ML estimates for known or invented materials (not simulated directly):

| Crystal | Symmetry | Functional | Refractive index (RI) |
|---|---|---|---|
| CuTiKClF$_{5}$ | P$\bar{1}$ | ML-HSE06, on the structure from r²SCAN+U, of the electrons alone, at long wavelengths | 1.591 |
| Tb2Ru2O7 | Fd-3m | ML-HSE06 | 2.41 |
| CdAlSbTe | R3m | ML-HSE06, of the electrons alone, at long wavelengths | 2.93 |
| WKCsF$_{6}$ | P$\bar{3}$1c | ML-r²SCAN+U+rVV10 and HSE06 | 1.408 |
| CoYF$_{5}$ | C2/c | ML-HSE06 | 1.465 |
| CoFeO(MoO4) | Pnma | ML-HSE06 | 2.20 |
| Be$_{3}$Mg$_{6}$Sb$_{2}$As$_{4}$ | C222$_{1}$ | ML-HSE06 | 3.18 |
| V4GaAg2Pt4O18 | Cm | ML-HSE06 | 2.53 |
| X1-LSO | - | ML-PBEsol | 1.95 |
| Mo$_{2}$CrNaO$_{8}$ | P2/c | ML-r²SCAN+U and HSE06 | 2.02 |
| ordered MgSe$_{0.5}$S$_{0.5}$ | Pna2$_{1}$ | ML-r²SCAN, of the electrons alone, at long wavelengths | 2.00 |
| AgYBaO$_{3}$ | P1 | ML-r2SCAN | 2.09 |
| FeCoMgO$_{4}$ | P$\bar{3}$m1 | ML-HSE06 | 2.16 |
| GdAgO$_{2}$ | P6$_{3}$/mmc | ML-r2SCAN | 2.15 |
| CuAsO$_{4}$ | P2/c | ML-HSE06 | 2.49 |
| Cr$_{5}$NaSe$_{8}$ | C2/m | ML-HSE06 | 3.17 |